# Predictions of a model fitted to DFT for materials that may not exist

ML-HSE06 run on orthorhombic GaLaTeO6 in Pna21, O_i (remark: further charges may be stable) finished: (+1/0) thermodynamic transition level above the valence band edge = 1.5 eV
ML-r²SCAN run on amorphous Hf47Sr30Zr13Si10 oxide (remark: a learned potential made the glass) finished: ε(0) = 15